Surrogate-model predictions (not calculations):

- TiTe2/single-layer SnS junction: ML-r2SCAN+rVV10 with HSE06 band edges (remark: this method failed a lab check) electron barrier 1.7 eV